Throughout this document, values are a machine-learned model's estimates of what the named functional would produce, not calculations or measurements. Some random noise has been added.

Applied to substitutional N on the Si site at an interface site in the zinc (hcp)/silicon(100) stack (remark: an idealized interface), ML-predicted DFT-r2SCAN gives the interface segregation energy (referenced to the dopant inside the semiconductor, negative if the best interface site attracts it) as about -2.2 eV.
The ML-predicted DFT-HSE06 data give the total binding energy (fully separated minus clustered, neutral charge states throughout) for the Ge2SV cluster in silicon-I as 4.15 eV.
This section concerns an overlayer of platinum(111) on silica(001) (α-cristobalite structure) with 7.0e14 C atoms per square centimetre at the buried interface (remark: not checked against measurements), whose relaxed work of separation (cost per unit area of detaching the film, with the impurity on the more favourable face) in ML-predicted DFT-r2SCAN is about 2.02 J/m2.
With the ML-predicted DFT-HSE06 functional, the binding energy (positive if they attract) (between neutral defects) for Ag in an interstitial position next to Pd in an interstitial position in θ-alumina (C2/m) works out to -0.2 eV.
For reference, the ML-predicted DFT-HSE06 complex binding energy for neutral defects (positive = bound) for C on F's site next to interstitial Zn in CaF2 (Fm-3m) is 4.15 eV.
The ML-predicted DFT-r2SCAN result for the segregation energy (negative when the best interface site is more stable than a site inside the semiconductor) of a single C interstitial placed at the lanthanum monogermanide (relaxed from COD 7222537)-on-silicon(110) interface (remark: an idealized interface) is -2.3 eV.
For the nearest-neighbour pair of an added Pt atom on top of the layer and one S atom adsorbed on the sheet in single-layer tungsten diselenide, the ML-predicted DFT-HSE06 neutral complex binding energy is about 2.3 eV.
